1. Ca4TiMo3O12 (space group P2/m): ML-r²SCAN+U mean electron mass 1.83 m_e
2. TiSiSe (space group P4/nmm, tetragonal): ML-DFT-r2SCAN plasma frequency 2.45 eV